C₄GaW₂Zr₃ (0001) [P6₃/mmc] / ML-r2SCAN / DFT-r2SCAN adsorption energy of atomic hydrogen: -1.27 eV
BiPt₂Y₅ (1 0 1) [I4/mcm] / ML-r2SCAN / vacuum work function: 3.03 eV